Surrogate-model predictions

According to surrogate r²SCAN+rVV10, Pnma Cr3C2(100) on P63/mmc MnSb(10-10) has a W_sep of 2.93 J/m2. At the surrogate r²SCAN+rVV10 level, a film of Ir2Si(010) on FePt(100) shows a W_sep of 4.47 J/m2. According to surrogate r²SCAN+rVV10, a film of Ru(10-10) on K(100) has a W_sep of 1.42 J/m2. According to surrogate r²SCAN+rVV10, a film of VTc(111) on LaMg(111) has a W_sep of 3.22 J/m2.